Estimated by a model fitted to DFT

When a complex of substitutional magnesium on the tungsten sublattice and a chlorine interstitial in bulk 2H-WSe2 is calculated with ML-predicted HSE06 (remark: shallow levels aren't counted), the E(0/-1) − E_VBM is 0.38 eV.

When a complex of F substituting for Si and substitutional P on the Si sublattice in 4H-SiC [P63mc] is calculated with ML-predicted HSE06 (remark: shallow levels aren't counted), the ε(0/-1) referenced to the valence band edge is 2.73 eV.

We ran ML-HSE06 on C on O's site next to Mo on Ga's site in β-Ga2O3 [C2/m] (remark: shallow levels aren't counted) and found that its thermodynamic +3/+2 level above the valence band is 1.76 eV.

We ran estimated HSE06 on the S_O-Sc_Y complex in bixbyite Y2O3 (remark: shallow levels aren't counted) and found that its ε(+2/0) referenced to the valence band edge is 1.82 eV.

When the 1NN complex of Mo on the Al sublattice with the Sn-on-Al substitution in wurtzite AlN is calculated with ML-HSE06 (remark: shallow levels aren't counted), the transition level above valence band (-1/-2) is 5.04 eV.

We ran ML-estimated HSE06 on an extra N atom between lattice sites and the Ba_Hf substitutional defect on neighbouring sites in monoclinic HfO2 (remark: shallow levels aren't counted) and found that its E(0/-1) − E_VBM is 2.4 eV.

When the Al_Si-V_Si complex in α-quartz SiO2 [P3221] is calculated with estimated HSE06 (remark: shallow levels aren't counted), the -3/-4 ionization level above the VBM is 6.11 eV.

We ran ML-predicted HSE06 on the first-neighbour pair formed by the B_Be substitutional defect and the C_O substitutional defect in wurtzite BeO [P63mc] (remark: shallow levels aren't counted) and found that its -1/-3 thermodynamic level (from VBM) is 8.92 eV.

We ran estimated HSE06 on a Sb atom occupying a Ga site beside O at a N site in wurtzite GaN (remark: shallow levels aren't counted) and found that its +2/+1 ionization level above the VBM is 2.3 eV.

When a complex of B replacing a Mo atom and O substituting for S in bulk 2H-MoS2 is calculated with ML-predicted HSE06 (remark: shallow levels aren't counted), the transition level for 0/-1 relative to the VBM is 0.25 eV.

When the In_i-Ni_i complex in zinc-blende InP is calculated with estimated HSE06 (remark: shallow levels aren't counted), the transition level above valence band (+3/+1) is 0.54 eV.

When Lu on Hf's site next to Ta on Hf's site in zircon-type HfSiO4 is calculated with estimated HSE06 (remark: shallow levels aren't counted), the E(-1/-2) − E_VBM is 6.08 eV.

We ran ML-predicted HSE06 on a complex of a Re atom occupying a Zr site and Sc replacing a Zr atom in monoclinic ZrO2 [P21/c] (remark: shallow levels aren't counted) and found that its thermodynamic -1/-2 level above the valence band is 4.93 eV.

When As on the B site next to Ge on the B site in zinc-blende BN is calculated with ML-predicted HSE06 (remark: shallow levels aren't counted), the transition level above valence band (+2/+1) is 2.84 eV.

We ran surrogate HSE06 on Si at an O site beside a B_Sn substitution in rutile SnO2 [P42/mnm] (remark: shallow levels aren't counted) and found that its (+3/+1) level measured from the valence band maximum is 2.1 eV.

We ran ML-predicted HSE06 on a complex of a single Cl interstitial and the Be_Ti substitutional defect at nearest-neighbour separation in rutile TiO2 [P42/mnm] (remark: shallow levels aren't counted) and found that its thermodynamic +1/-1 level above the valence band is 0.76 eV.